Estimated by a model fitted to DFT

monoclinic hafnium oxide, Nᵢ–Fe_Hf pair | surrogate HSE (remark: shallow levels aren't counted) | charge-state transition level (+/0) referenced to the VBM 2.26 eV
diamond cubic silicon [Fd3̄m], Crᵢ–Crᵢ pair | surrogate HSE | pair binding energy (positive if bound) for (Crᵢ–Crᵢ)⁺ formed from Crᵢ⁰ + Crᵢ⁺ 0.83 eV